Estimates for ideal, clean interfaces

surrogate r2SCAN+rVV10 predicts that Fd3̄m C(111) on top of P4₂/nmc ZrO₂(001) has a work of separation of 2.82 J/m². surrogate r2SCAN+rVV10 gives the interface between Al(001) and NiGe(111) (remark: this method has passed no lab check, and failed one on pairs that react) a work of separation of 2.14 J/m².